Estimates, from a fitted model

Columns: ML-estimated band gap [eV]; ML-estimated highest zone-centre phonon frequency [meV]; ML-estimated volume per atom V₀ [Å³/atom]; ML-estimated modulus of compression [GPa]; ML-estimated Young modulus [GPa]
InTeCl0.06Br0.94 is 2.13, 29.4, 34.5, 16.7, 22.9
Ba4As3BrO8 is 3.54, 97.0, 19.91, 46.4, 58
Na2HfAg2Te4 is 1.48, 26.2, 29.5, 23.7, 24.3
SrAg4GeSe4S is 1.42, 42.4, 24.0, 44.6, 42.2
Ca2CuSeO6 is 2.77, 108, 12.76, 89, 102
La0.15Nd0.85IO is 4.25, 58.7, 25.4, 38.3, 55
Bi2Te0.03S2.97 is 1.19, 36.4, 25.2, 36.9, 48.5
Li2SeBr6 is 2.29, 36.5, 27.0, 16.8, 22.0
K6Ge2Se7 is 2.44, 36.2, 32.1, 17.4, 21.2
Rb2Ni is 1.49, 25.8, 45.4, 9.1, 8.5
Si0.75Sn0.25Te is 0.89, 44.1, 28.5, 30.4, 39.6
Li3YB2O6 is 6.74, 170, 10.23, 86, 116
InN0.06As0.94 is 0.34, 39.6, 27.1, 62, 71
WS1.66Se0.34 is 1.99, 54.7, 18.26, 58, 100
SrSeS3 is 2.29, 53.3, 25.0, 31.7, 41.9
Al0.9Ga0.1As0.58Sb0.42 is 1.59, 47.0, 25.2, 66, 89
Li2Gd0.1Eu0.9GeS4 is 2.51, 54.7, 20.6, 45.6, 61
Ga5As3Se2O is 1.69, 64.5, 21.9, 56, 79
Cu0.4Sr0.6HfO3 [Pm-3m, cubic] is 2.65, 97.5, 12.53, 165, 218
KCuNbSe3 is 0.98, 34.5, 24.0, 32.3, 46.5
Mn1.1Co1.9TeO6 is 2.05, 87.9, 11.04, 156, 157
Tl4PbTe2.9O0.1 is 0.25, 18.4, 31.8, 27.0, 38.8
CsNbS2O7 is 3.80, 142, 16.73, 22.1, 39.8
BaFe0.11O3Zr0.89 is 3.01, 83.1, 14.48, 152, 221